Machine-learning estimates, not calculations

B3 AlAs, C–F defect pair (C_i–F_i) by ML-predicted hybrid DFT (HSE06) (remark: shallow levels aren't counted) -> (+/−) charge transition level above the VBM 0.95 eV
Al2O3 (C2/m), F migration by the interstitial mechanism, θ-phase, charge +1 by ML-hybrid DFT (HSE06) -> migration barrier 1.76 eV
monoclinic HfO2, Cu–Cu defect pair (Cu_i–Cu_i) by surrogate hybrid DFT (HSE06) (remark: shallow levels aren't counted) -> (2+/0) charge transition level above the VBM 4.41 eV
monoclinic ZrO2 (P21/c, no. 14), Fe–Ni defect pair (Fe_Zr–Ni_Zr) by estimated hybrid DFT (HSE06) (remark: shallow levels aren't counted) -> (0/−) charge transition level above the VBM 1.31 eV
quartz (SiO2) (P3221, no. 154), F–N defect pair (F_i–N_i) by ML-predicted hybrid DFT (HSE06) (remark: shallow levels aren't counted) -> (+/0) charge transition level above the VBM 1.96 eV
hexagonal GaN, Ge–Co defect pair (Ge_Ga–Co_i) by ML-estimated hybrid DFT (HSE06) -> complex binding energy (positive if bound) for (Ge_Ga-Co_i)^{2+} from Ge_Ga^{+} + Co_i^{+} -0.54 eV
zinc blende GaAs, C–H defect pair (C_i–H_i) by ML-hybrid DFT (HSE06) -> complex binding energy (positive if bound) for E_F at midgap 1.47 eV
wurtzite AlN (P63mc), Sb on Al's site next to Sn on Al's site by ML-hybrid DFT (HSE06) (remark: shallow levels aren't counted) -> (−/2−) charge transition level above the VBM 5.55 eV
antiferrodistortive SrTiO3, Al–P defect pair (Al_Ti–P_Ti) by ML-predicted hybrid DFT (HSE06) (remark: shallow levels aren't counted) -> (0/2−) charge transition level above the VBM 3.33 eV
wurtzite BeO, P_i migration, +5 charge state by ML-DFT (r2SCAN) -> migration barrier 3.59 eV
beta-Ga2O3 (C2/m, no. 12), Sc–Cl defect pair (Sc_Ga–Cl_i) by ML-predicted hybrid DFT (HSE06) -> complex binding energy (positive if bound) for (Sc_Ga-Cl_i)^{0} from Sc_Ga^{0} + Cl_i^{0} 0.37 eV
4H-SiC, N–Ta defect pair (N_C–Ta_C) by ML-predicted hybrid DFT (HSE06) -> complex binding energy (positive if bound) for (N_C-Ta_C)^{+} from N_C^{+} + Ta_C^{0} 0.37 eV